| compound | symmetry | system | method | result |
|---|---|---|---|---|
| Ga3 La3 Mg2 | Cmcm | - | ML-DFT-r2SCAN | predicted band gap 0.00 eV |
| Ag1 Co1 Mg2 O4 | P-6m2 | neutral O monovacancy (V_O), O-rich regime | ML-DFT-HSE06 | formation energy 4.02 eV |